formula  space group  theory  remark  highest-frequency Γ mode without LO–TO splitting [cm⁻¹]
Tl2CrF5  Cmcm  ML-r²SCAN  without LO-TO splitting  560